ML estimates for real and hypothetical materials (not first-principles results):

ML-r²SCAN gives amorphous Nb67Y33 (remark: a learned potential made the glass) a volumetric mass density of 6.63 g cm⁻³.
ML-r²SCAN gives amorphous SiO2/HfO2 with an oxide layer of 50% Na and 50% Pm (remark: a learned potential made the glass; this method failed a lab check; the HfO2 is largely crystalline) a Vth change of -1.136 V.
ML-r2SCAN+rVV10 with HSE06 band edges predicts that Tl substituting for Pb in PbS (lead(II) sulfide) (space group Fm-3m) (remark: further charges may be stable) has an E(-/0) - E_VBM of 0.00 eV.
ML-GGA-PBEsol predicts that Fe4CoGe (space group P4/mmm) has an estimated energy gap of 0.00 eV.
ML-r²SCAN predicts that a neutral O vacancy in In3SiO2 (space group Immm) (O-rich) has a defect formation enthalpy ΔHf of 3.75 eV.
ML-r²SCAN gives a NbRh2V5(112) slab (space group P-4m2) a surface energy of 2.94 J m-2.
ML-r²SCAN gives Pd3InS2 (space group P4/mmm) a formation energy of -0.41 eV/atom.
ML-HSE predicts that RaPbO2 (space group Cmcm) has an estimated energy gap of 2.46 eV.
ML-r2SCAN+rVV10, without spin-orbit coupling, averaged at 300 K, over all directions gives Cs2HgSiTe4 (space group C2/c) an average hole effective mass of 1.14 mₑ.
ML-HSE predicts that F18In3MnOs2 (space group C2/m) has an estimated energy gap of 1.64 eV.
ML-r2SCAN with HSE06's shift gives a-Si0.53In0.47O1.77 (remark: a learned potential made the glass; this method failed a lab check) an estimated optical gap E_opt from Tauc extrapolation of 3.66 eV.
ML-r²SCAN gives Pd5InAl2 (space group Pbam) (remark: without LO-TO splitting) an ω_max(Γ) of 290 cm-1.
ML-DD-RSH-CAM predicts that a Hf antisite on the Rb site in AsHfRbSe (space group P21/m) (remark: further charges may be stable) has an E(-/0) - E_VBM of 1.30 eV.
ML-r²SCAN gives a B5C8Ca2Cu2(110) slab (space group P422) a work function of 3.44 eV.
ML-HSE gives AgInOSe (space group Pca21) an estimated energy gap of 0.47 eV.
ML-r²SCAN predicts that Mo5Al2B6 (space group Amm2) has a rigidity modulus of 175 GPa.
an ML model of a calculation of effective masses (r2SCAN on HSE06's structure, without spin-orbit coupling) gives InAl3Sb4 (space group P-43m) an average hole effective mass of 0.37 mₑ.
ML-r2SCAN with HSE06 band edges gives Ta2B on top of 3C-SiC (110) (remark: this method failed a lab check) a barrier height ΦBn of 0.46 eV.
ML-r²SCAN predicts that Ra3NpO6 (space group C2/m) has a mh of 13.9 mₑ.
ML-r²SCAN gives As3PSi2Zn2 (space group C2) a direction-averaged phonon thermal conductivity of the isotopically pure crystal at 300 K from the Boltzmann transport equation with r2SCAN of 21.6 W m-1 K-1.
ML-r²SCAN gives AsCs3O10U2 (space group C2/c) a mh of 12.0 mₑ.
ML-HSE predicts that HfNO13Sc3Si4 (space group C2/m) has an estimated energy gap of 4.53 eV.
ML-r2SCAN+rVV10 with HSE06 band edges predicts that NbS2/monolayer GaTe (remark: this method failed a lab check) has a barrier height ΦBn of 1.80 eV.
ML-r²SCAN gives amorphous Si45Co33Ta22 oxynitride with 5% N (remark: a learned potential made the glass) a static dielectric constant of 8.4.
an ML model of a dielectric-dependent hybrid with spin–orbit coupling predicts that β-Al1.25In0.5Ga0.25O3/β-Al0.5In0.25Ga1.25O3 on β-In0.25Ga1.75O3(010) (remark: this method failed a lab check) has a valence band step from β-Al0.5In0.25Ga1.25O3 to β-Al1.25In0.5Ga0.25O3 of -0.25 eV.
ML-r2SCAN+rVV10, averaged at 300 K gives YGaO3 (space group P63cm) an average hole effective mass of 3.9 mₑ.
ML-r²SCAN gives Al2BaMg2N4 (space group C2) a formation energy of -1.18 eV/atom.
ML-HSE06 with spin–orbit coupling gives the junction between GaP1−xSbx (x = 0.125) and InxGa1−xP (x = 0.625) on GaAs(110) (remark: this method failed a lab check) a valence band step from In0.625Ga0.375P to GaP0.875Sb0.125 of 0.30 eV.
ML-r2SCAN+rVV10 gives the trigonal GeO2 (10-10)/tetragonal CuGaS2 (110) interface, coincidence cell 2 (remark: this method failed a lab check) a work of separation of 1.48 J m-2.
ML-r2SCAN+rVV10 gives a SnSr2(0001) slab (space group P-3m1) an ionization potential (IP) of 2.41 eV.
ML-r2SCAN+rVV10 predicts that the rutile-type IrO2 (110)/wurtzite-stannite Cu2HgSiS4 (110) interface (remark: this method failed a lab check) has a work of separation of 1.08 J m-2.
ML-r2SCAN+rVV10 with HSE06 band edges predicts that Ru (10-11)/monolayer antimonene (remark: this method failed a lab check) has a barrier height ΦBn of 0.95 eV.